# Machine-learning estimates for possibly hypothetical materials (not simulated directly)

| Formula | Symmetry | Theory | Result |
|---|---|---|---|
| CaNiO₂ | No. 15 | ML-r2SCAN | maximum local magnetic moment 1.63 μB |
| Ba₆Au₅Y | No. 71 | ML-r2SCAN | minimum unscreened plasma frequency 2.43 eV |